Machine-learned estimates follow: all values approximate what the named method would give, and none is a calculation or measurement. Some random noise has been added.

With ML-predicted HSE06, the defect-pair binding energy for the In_W substitutional defect and a vacant S site in adjacent positions in the monolayer WS2 lattice (remark: all defects neutral) is about 1.8 eV.
ML-predicted r2SCAN puts the interface segregation energy (referenced to the dopant inside the semiconductor, negative if the best interface site attracts it) for interstitial Cu at the SiGe3(001) face beneath a layer of amorphous SiO2 (remark: an idealized interface; a learned potential made the glass) at -0.7 eV.
Note that the ML-predicted r2SCAN segregation energy per dopant atom for an extra Al atom between lattice sites located at the Si(001)/NbAu2 boundary (remark: an idealized interface) is -2.6 eV.
The short answer is that the ML-predicted HSE06 binding energy (neutral pair relative to its separate neutral parts, positive if bound) for a defect pair in tetragonal SrTiO3 with an interstitial Cu atom next to a single vanadium interstitial is 0.62 eV.
Question: For Fe substituting for Mo and substitutional In on the Mo site side by side in MoS2 (P63/mmc) (remark: all defects neutral), what is the binding energy in ML-predicted HSE06? Answer: 0.99 eV.
